formula; functional; remark; work of adhesion (at most twice the metal's surface energy) [J/m²]
LiYF₄(101) (scheelite type) covered by Ni(001); ML-r²SCAN+rVV10; this method failed a lab check; 0.64